ML-HSE06 gives glassy Ge21As9Te32Se38 (remark: a learned potential made the glass) an estimated gap without tail states of 1.73 eV.
ML-HSE06 predicts that glassy Si0.72La0.21Ta0.07O1.241N0.459 (remark: a learned potential made the glass) has an estimated gap with tail states of 4.21 eV.
ML-r2SCAN gives amorphous Si50Mg41Ta9 oxide (remark: a learned potential made the glass) an estimated gap with tail states of 4.20 eV.
ML-HSE06 gives amorphous S47Mg39Ta14 oxynitride with 36% N (remark: a learned potential made the glass) an estimated gap with tail states of 3.79 eV.
ML-HSE06 gives glassy Ge17Si13Se70 (remark: a learned potential made the glass) an estimated gap without tail states of 2.49 eV.
ML-r2SCAN+D3 predicts that glassy Ga15As36S49 (remark: a learned potential made the glass) has an estimated gap without tail states of 1.70 eV.
ML-r2SCAN gives amorphous As oxynitride with 36% N (remark: a learned potential made the glass) an estimated gap with tail states of 2.33 eV.
ML-HSE06 gives glassy Ga20Se68S12 (remark: a learned potential made the glass) an estimated gap without tail states of 1.84 eV.
ML-HSE06 gives glassy 51.9SiO2·25.2Ta2O5·23Al2O3 (remark: a learned potential made the glass) an estimated gap with tail states of 4.91 eV.
ML-HSE06 predicts that amorphous Al40Sr32Si28 oxide (remark: a learned potential made the glass) has an estimated gap with tail states of 5.22 eV.
ML-r2SCAN+D3 predicts that amorphous Si14Sb2Te84 (remark: a learned potential made the glass) has an estimated gap without tail states of 1.01 eV.
ML-HSE06 predicts that glassy Si23As33Se25S19 (remark: a learned potential made the glass) has an estimated gap without tail states of 2.47 eV.